Neural-network predictions for materials that may not exist (not simulated directly)

We ran ML-r2SCAN+rVV10 with HSE06 band edges on an Al atom occupying a Ge lattice site (AlGe) in Ni4Ge3CO8 [P1] (remark: further charges may be stable) and found that its E(1+/0) - E_VBM is 0.34 eV.
We ran ML-DFT-r2SCAN on NaBiNb4O4F16 [C2] and found that its effective mass of a hole (m*h) is 9.7 m_0.
We ran ML-r2SCAN+rVV10 on Mg2In2SeS4 [P-3m1] and found that its average LTC at 300 K excluding isotope scattering, from r2SCAN Boltzmann transport calculations is 6.3 W/(m K).
We ran ML-DFT-r2SCAN on the (0001) facet of Sm2Co7B3 [P6/mmm] and found that its workfunction is 3.55 eV.
We ran ML-r2SCAN+rVV10 on Cu3Au(111) on TaN-ended Ta2N(11−21) (remark: this method failed a lab check) and found that its interface separation energy is 3.25 J/m².
We ran ML-r2SCAN+rVV10 with HSE06 band edges on Rh(111) on Sr2TiO4(001) and found that its n-type barrier height is 1.08 eV.
We ran ML-DFT-r2SCAN on YCu5 on AlGaSb2(001) and found that its interfacial energy per unit area (γ_int) is 0.26 J/m².
We ran ML-HSE06+SOC on the AlPSb (Sb content 93.75%)/In0.75Ga0.25As0.4375Sb0.5625 heterojunction on In0.3125Ga0.6875Sb(001) (remark: this method failed a lab check) and found that its valence band lineup (AlP0.0625Sb0.9375 measured from In0.75Ga0.25As0.4375Sb0.5625) is -0.21 eV.
We ran ML-r2SCAN+rVV10 on NiTe2/1L-SnSe2 and found that its work of adhesion W_adh for rigid separation is 0.32 J/m².
When the InAlAs (In content 18.75%)/InAlAs (In content 50%) heterojunction on GaAs(110) is calculated with ML-HSE06+SOC (remark: this method failed a lab check), the valence band lineup (In0.1875Al0.8125As measured from In0.5Al0.5As) is -0.29 eV.
We ran ML-DFT-r2SCAN on ordered IrGa0.5Al1.5 [Pmc21] and found that its electrical resistivity at 300 K is 20.2 micro-ohm cm.
We ran ML-r2SCAN+rVV10 with HSE06 band edges on a N atom occupying a Se lattice site (NSe) in Bi2Se3 [C2/m] (growth conditions giving the lowest defect formation energy) (remark: further charges may be stable) and found that its formation energy (EF = Eg/2) is 3.21 eV.